Machine-learning estimates for materials that may not exist.

When a film of CsBr(110) [Pm-3m] on GaP(111)A [F-43m], fit 2 is calculated with ML-r²SCAN+rVV10 with HSE06 band edges, the valence offset (film less substrate) is -2.38 eV.

We ran ML-r²SCAN+rVV10 with HSE06 band edges on a film of BN(110) [F-43m] on BaSe(100) [Fm-3m] and found that its valence offset (film less substrate) is -2.22 eV.

We ran ML-r²SCAN+rVV10 with HSE06 band edges on a film of KCl(100) [Fm-3m] on AlInAs2(100) [P-4m2] [zincblende (110)] and found that its valence offset (film less substrate) is -3.54 eV.

We ran ML-r²SCAN+rVV10 with HSE06 band edges on Fm-3m ZrO2(110) on F-43m YNiSb(110) and found that its valence offset (film less substrate) is -4.07 eV.

We ran ML-r²SCAN+rVV10 with HSE06 band edges on I41/amd ZrSiO4(100) on F-43m CdS(111)B, fit 3 and found that its valence offset (film less substrate) is -2.81 eV.

When P4/nmm LaOBr(001) on F-43m InP(110) is calculated with ML-r²SCAN+rVV10 with HSE06 band edges, the valence offset (film less substrate) is -2.36 eV.

When a film of BN(0001) [P6_3/mmc] on PbTe(100) [Fm-3m] is calculated with ML-r²SCAN+rVV10 with HSE06 band edges, the valence offset (film less substrate) is -2.13 eV.

When a film of Ag3PS4(010) [Pmn2_1] on C(111) [Fd-3m] is calculated with ML-r²SCAN+rVV10 with HSE06 band edges, the valence offset (film less substrate) is 0.84 eV.